Estimates for ideal, clean interfaces

Task: estimate the ML-r2SCAN+rVV10 result for Pm-3n W(100) on P2/c InNbO4(110) (remark: this method failed a lab check: work of separation).
Answer: work of separation per unit area 3 J/m^2

Task: estimate the ML-r2SCAN+rVV10 result for Na2O (110)/LiC (011).
Answer: work of separation per unit area 0.8 J/m^2

Q: What does ML-r2SCAN+rVV10 give for ZrAl3 (101)/AgAlSe2 (101) (remark: this method failed a lab check: work of separation)?
A: The work of separation per unit area is 1.6 J/m^2.

Task: estimate the ML-r2SCAN+rVV10 result for RbLuS2 (0001)/hexagonal MoTe2 (0001).
Answer: work of separation per unit area 0.2 J/m^2

Task: estimate the ML-r2SCAN+rVV10 result for Be (10-11)/Co2MnGe (100).
Answer: work of separation per unit area 4.4 J/m^2

Q: What does ML-r2SCAN+rVV10 give for BaSb2O6 (11-20)/hexagonal MoS2 (0001)?
A: The work of separation per unit area is 0.3 J/m^2.

Q: What does ML-r2SCAN+rVV10 give for Cr2AlC (0001)/hexagonal Si3N4 (0001) (remark: this method failed a lab check: work of separation)?
A: The work of separation per unit area is 3.9 J/m^2.

Q: What does ML-r2SCAN+rVV10 give for HfTe5 (010)/TlBiS2 (0001) (remark: this method failed a lab check: work of separation)?
A: The work of separation per unit area is 0.3 J/m^2.